Pd$_{3}$Sn contact on gallium antimonide (100); ML-r²SCAN with HSE06 band edges (remark: this method failed a lab check); electron injection barrier 0.4 eV
Zr$_{3}$Ga$_{2}$ contact on c-BN (001); ML-r²SCAN with HSE06 band edges (remark: this method failed a lab check); electron injection barrier 3.1 eV